# ML estimates for known or invented materials (not first-principles results)

[ML-r²SCAN and r²SCAN+rVV10] triclinic As₄Sb₂S₉ (space group P1, no. 1): static εr = 13